Compound, Functional, Remark, Electron barrier [eV]
a-Ba2P2O7/4H-SiC insulator-semiconductor interface, ML-r2SCAN with hybrid band edges, a learned potential made the glass; this method failed a lab check, 2.19
a-La0.7Dy0.3O1.5/GaAs insulator-semiconductor interface, ML-r2SCAN with hybrid band edges, a learned potential made the glass; this method failed a lab check; 4f levels left out, 1.87
amorphous Ti0.8Ga0.2O1.9 on GaN, ML-r2SCAN with hybrid band edges, a learned potential made the glass; this method failed a lab check, 0.80
amorphous Ge0.8Ba0.2O1.8 on GaN, ML-r2SCAN with hybrid band edges, a learned potential made the glass; this method failed a lab check, 1.11
a-Zr0.8Al0.2O1.38P0.35/GaN insulator-semiconductor interface, ML-r2SCAN with hybrid band edges, a learned potential made the glass; this method failed a lab check, 1.11
a-Hf0.8Ti0.2O1.71N0.19/4H-SiC insulator-semiconductor interface, ML-r2SCAN with hybrid band edges, a learned potential made the glass; this method failed a lab check, 0.15
a-Dy0.9Si0.1O1.55/4H-SiC insulator-semiconductor interface, ML-r2SCAN with hybrid band edges, a learned potential made the glass; this method failed a lab check; 4f levels left out, 0.23
a-AlLuO3/1L MoSe2 insulator-semiconductor interface, ML-r2SCAN with hybrid band edges, a learned potential made the glass; this method failed a lab check, 2.42
a-Zr0.8Dy0.2O1.63N0.18/1L MoS2 insulator-semiconductor interface, ML-r2SCAN with hybrid band edges, a learned potential made the glass; this method failed a lab check; 4f levels left out, 2.20
a-Tm0.8Ta0.2O1.7/1L WSe2 insulator-semiconductor interface, ML-r2SCAN with hybrid band edges, a learned potential made the glass; this method failed a lab check; 4f levels left out, 2.25
a-P0.9Al0.1O2.4/1L MoSe2 insulator-semiconductor interface, ML-r2SCAN with hybrid band edges, a learned potential made the glass; this method failed a lab check, 2.20
amorphous Zr0.8Y0.2O1.9 on GaN, ML-r2SCAN with hybrid band edges, a learned potential made the glass; this method failed a lab check, 1.37